Machine-learning estimates, not calculations

- 4H-SiC in P63mc, O on Si's site next to Ti on Si's site: ML-estimated HSE06 binding energy (positive if they attract) (between neutral defects) 0.69 eV
- diamond cubic Si in Fd-3m, interstitial Cu next to interstitial O: surrogate HSE06 (remark: shallow levels aren't counted) transition level below conduction band (+1/0) 0.07 eV
- ZrSiO4 in I41/amd, Cl migration by the interstitial mechanism, zircon-type, charge +3: ML-HSE06 migration barrier 1.19 eV
- hexagonal lanthana, tin diffusing interstitially, doubly positive: ML-predicted HSE06 migration barrier 1.18 eV
- cubic yttria in Ia-3, sodium-tungsten pair (Na_Y–W_Y): ML-predicted HSE06 binding energy (positive if they attract) (Na_Y(-1) + W_Y(+3) → Na_Y–W_Y(+2)) 1.13 eV
- zinc-blende InP in F-43m, Al on In's site next to interstitial F: ML-estimated HSE06 binding energy (positive if they attract) (Al_In(0) + F_i(-1) → Al_In–F_i(-1)) 0.19 eV
- rocksalt zirconium nitride, V_N-mediated Sc_N diffusion: ML-r2SCAN migration barrier 3.67 eV
- ZnTe in F-43m, Be on Zn's site next to interstitial H: surrogate HSE06 (remark: shallow levels aren't counted) transition level above valence band (+1/-1) 1.13 eV
- zinc-blende GaAs in F-43m, Al on Ga's site next to C on As's site: ML-estimated HSE06 binding energy (positive if they attract) (Fermi level at the valence band's top) 0.07 eV
- wurtzite ZnO in P63mc, C on O's site next to interstitial Be: estimated HSE06 (remark: shallow levels aren't counted) transition level above valence band (+2/+1) 0.57 eV
- NiSi in Pnma, H migration by the interstitial mechanism, orthorhombic: ML-predicted r2SCAN migration barrier 0.51 eV
- monoclinic HfO2 in P21/c, Cd on Hf's site next to interstitial O: estimated HSE06 binding energy (positive if they attract) (Fermi level at the conduction band's bottom) -0.55 eV
- β-silicon nitride, antimony diffusing interstitially, singly negative: surrogate r2SCAN migration barrier 0.35 eV
- β-Ga2O3 in C2/m, Ag on Ga's site next to Mo on Ga's site: ML-estimated HSE06 binding energy (positive if they attract) (between neutral defects) 3.48 eV
- gallium phosphide, V_Ga-mediated Ca_Ga diffusion, net charge -4: ML-predicted HSE06 migration barrier 2.25 eV
- ordered Hf0.5Zr0.5O2 in Pc, magnesium-nitrogen pair (Mg_Hf–N_i), ordered alloy structure: estimated HSE06 binding energy (positive if they attract) (Mg_Hf(-2) + N_i(+2) → Mg_Hf–N_i(0)) 1.67 eV
- boron nitride in F-43m, tantalum-titanium pair (Ta_B–Ti_B): estimated HSE06 binding energy (positive if they attract) (Ta_B(-1) + Ti_B(-1) → Ta_B–Ti_B(-2)) 1.54 eV
- carbon in Fd-3m, titanium-vacancy pair (Ti_C–V_C): ML-estimated HSE06 (remark: shallow levels aren't counted) transition level above valence band (+1/0) 0.32 eV
- alpha-quartz silica in P3221, cadmium-scandium pair (Cd_Si–Sc_Si): estimated HSE06 binding energy (positive if they attract) (Cd_Si(+1) + Sc_Si(+1) → Cd_Si–Sc_Si(+2)) 1.14 eV
- cassiterite (tin dioxide), molybdenum-zinc pair (Mo_Sn–Zn_Sn): ML-predicted HSE06 (remark: shallow levels aren't counted) transition level above valence band (+1/0) 0.55 eV
- wurtzite BeO in P63mc, B on Be's site next to interstitial Cu: ML-estimated HSE06 binding energy (positive if they attract) (B_Be(-3) + Cu_i(-1) → B_Be–Cu_i(-4)) 2.24 eV
- aluminum nitride, carbon-hydrogen pair (C_i–H_i): ML-HSE06 binding energy (positive if they attract) (Fermi level at the valence band's top) -1.91 eV
- HfSiO4 in I41/amd, B on Si's site next to Sb on Hf's site: surrogate HSE06 binding energy (positive if they attract) (between neutral defects) 4.16 eV
- θ-Al2O3 in C2/m, Se on O's site next to a vacancy of O: ML-HSE06 (remark: shallow levels aren't counted) transition level above valence band (+3/+2) 0.31 eV